formula	space group	case	functional	remark	result
monoclinic U₄Te₃SO₁₆	P2₁/c, monoclinic	-	ML-r²SCAN	without LO-TO splitting	highest-frequency Γ mode without LO–TO splitting 944 cm^-1
orthorhombic TaMo₂O₆	Imm2, orthorhombic	-	ML-r2SCAN+U	-	mh 2.63 m0
triclinic Na₄ZrO₄	P-1, triclinic	(01-1)-oriented surface	ML-r²SCAN	-	γ_surf 0.57 J m⁻²
orthorhombic LiGaTiO₄	Imma, orthorhombic	-	ML-r²SCAN	-	isotropic average of the lattice thermal conductivity tensor at 300 K without isotopic disorder (phonon Boltzmann equation, r2SCAN meta-GGA) 6.7 W/mK